Values estimated by a neural network (not first-principles results)

When the (11-2) surface of Mg2ZrNbN4 [P2/m] is calculated with ML-RPBE, the RPBE adsorption energy of H is 0.07 eV.